A fitted model's guesses for possibly hypothetical materials

ML-r2SCAN+rVV10 with HSE06 band edges predicts that a Na(110) coating on ZnO(11−20) has an E_c − E_F at the interface of -0.4 eV.

ML-r2SCAN+rVV10 with HSE06 band edges gives a Pt₃Sn(111) coating on Sb₂O₃(100) an E_c − E_F at the interface of 1.5 eV.